These calculated values have been blurred a little, so none is exact.

The highest transition state energy for dopant hopping that approximate r²SCAN assigns to F migration by the vacancy mechanism in SrTiO3 (I4/mcm, tetragonal, on O's site, paired with a vacancy of O, charge +3) (remark: The guest and the vacancy have formal charges of one sign, so they may repel, and be kept together only by the definition) is about 0.42 eV.
Entry for As migration by the interstitial mechanism in HfZrO4 (Pc, ordered ferroelectric, charge -1): approximate r²SCAN upper bound for the barrier height of long-range 3-D migration = 2.4 eV.
Property: E$_{F}$ − E$_{v}$ at the interface; system: ZnO(000-1) covered by NbAu$_{2}$ (remark: this method failed its lab check); approximate r2SCAN with HSE06 band edges value: about 2.38 eV.
The approximate HSE06 with spin–orbit coupling functional places the valence-band offset (GaN minus In$_{0.0625}$Al$_{0.8125}$Ga$_{0.125}$N) for GaN/In$_{0.0625}$Al$_{0.8125}$Ga$_{0.125}$N, pseudomorphic on GaN(0001) (remark: this method failed a lab check: barrier for holes) at 0.66 eV.
